Learned estimates of DFT results for real and hypothetical materials (not calculations).

ML-r²SCAN+rVV10 run on hexagonal CdTe (space group P6_422) (remark: without LO-TO splitting) finished: highest Γ-point phonon frequency = 162 cm^-1